Q: What does ML-HSE06 give for Al1 B6 Ga5 O18 (P-3)?
A: The high-frequency dielectric constant is 3.21.

Q: What does ML-r2SCAN give for Ag2HgTiS4 (I-42m)?
A: The high-frequency dielectric constant is 8.2.

Task: estimate the ML-HSE06 result for Zr2Pt2GaSb (I-42d).
Answer: high-frequency dielectric constant 15.3

Q: What does ML-HSE06 give for HgC4P2H4Br2 (C2/c)?
A: The high-frequency dielectric constant is 3.96.